Estimated by a model fitted to DFT

1. P-31c Ti3O(0001) on P63/mmc SrCuAs(0001): ML-estimated r2SCAN+rVV10 (remark: this method failed a lab check: work of separation) work of separation 1 J/m2
2. film of ScPd3(111) (Pm-3m) on Pt(111) (Fm-3m): ML-estimated r2SCAN+rVV10 work of separation 4.3 J/m2